- ZnAl2SeS3 [P2/m, #10]: an ML model of an optimally tuned hybrid with spin-orbit coupling estimated E_gap 3.92 eV
- monolayer PtS2/NiTe2 interface: ML-r2SCAN+rVV10 with HSE06 band edges (remark: this method failed a lab check) n-type Schottky barrier 0.68 eV
- K solute in hcp Co at 600 K: ML-r2SCAN GB segregation free energy -1.75 eV
- Sr4Lu6Tl6SbO(0 1 1) [Cmcm, #63]: ML-r2SCAN+rVV10 surface energy 1.03 J m-2
- Ba2CuZn [P63/mmc]: ML-r2SCAN ħω_p (r²SCAN) 3.08 eV
- ZrSc6Ti2Zn2In2 [P-4m2, #115]: ML-r2SCAN estimated E_gap 0.00 eV
- LiPO2 [P212121, #19]: ML-HSE06 estimated E_gap 4.24 eV
- PtIn6La2O9 [Fm-3m], Zr on La's site, in the growth that favours it most: ML-r2SCAN with HSE06 band edges (remark: further charges may be stable) formation energy ΔEf with the Fermi level at the center of the bandgap 0.93 eV
- Ir on O-terminated diamond(001): ML-r2SCAN interfacial energy per unit area (γ_int) 1.49 J m-2
- Zn2Cd2TeSe2S [R3m], at 300 K: ML-r2SCAN+rVV10 phonon thermal conductivity of the isotopically pure crystal 4.8 W/mK
- Pt on an AlGaSb2(001) substrate: ML-r2SCAN interfacial energy per unit area (γ_int) -2.50 J m-2
- Hf4NiCo [F-43m, #216]: ML-r2SCAN B0 139 GPa
- Li5VO5(1 0 0) [Pbcm, #57], from the bulk band edges: ML-r2SCAN ionization potential 5.36 eV
- CoMnLu2O6 [P21/c, #14], temperature: 300 K: ML-r2SCAN+U phonon thermal conductivity of the isotopically pure crystal 4.9 W/mK
- In2Ta3N7 [Cmc21, #36]: ML-r2SCAN heat of formation -0.71 eV atom⁻¹
- amorphous SiO2/HfO2 with a mixed-oxide dipole layer (75% Gd, 25% Sc): ML-r2SCAN (remark: a learned potential made the glass; this method failed a lab check; the HfO2 is largely crystalline) threshold-voltage change (ΔVTH) -0.380 V